Estimates, from a fitted model

Columns: ML-estimated melting point [K]; ML-estimated average volume per atom [Å³ per atom]
Sn2Cu is 674 21
SeF6 is 154 14.8
Ca3I2Cl12 is 591 30
Sm26Ir8Sn9 is 1495 27
AsO is 645 17.4
Na2TeBr6 is 737 32
I4/mmm Pt2Sc is 2157 16.5
Tm3Tl5 is 1299 25
Hf2Tl is 1980 22
Cs4Fe2Se3O11 is 998 18.4
Tl0.7K1.3TeBr6 (Fm-3m, no. 225) is 729 34
Cd7Ir3 is 1174 19.7
Fm-3m LaO is 2685 17.1
LaGdNi10 is 1656 14.1
CuSeMoO6 is 954 13.3
Ba3B12GeS22 is 1113 19.6
Ba2MgCo7Sb2O18 is 1684 12.4
F2C is 152 13.9
ZrIn3 is 1460 22
PCCl is 324 24
CrS3I3N4 is 506 26
Al2CoS4 (Fd-3m, no. 227) is 1565 17.7
Ga2HgBr8 is 461 33
Li2Ho2I3F11 is 808 17.5